- cubic PtSr<sub>6</sub>O<sub>8</sub> (space group Fm-3m), O vacancy: ML-r²SCAN with HSE06 band edges (remark: further charges may be stable) donor level (1+/0) above E<sub>v</sub> 1.53 eV